Mg3ZnCd8Hg4Te4S12 (P-1) / ML-r2SCAN+rVV10 / effective mass of holes: 0.95 m0
C6H7BrIN (P-1, triclinic) / ML-r2SCAN+rVV10 / effective mass of holes: 4.7 m0